Within ML-r2SCAN, Rh2Al3 (P-3m1, no. 164) is found to have a width of the widest forbidden frequency range between phonon bands of 27 cm⁻¹.

Within ML-r²SCAN+rVV10, TeAs2 (C2, no. 5) is found to have a width of the widest forbidden frequency range between phonon bands of 17 cm⁻¹.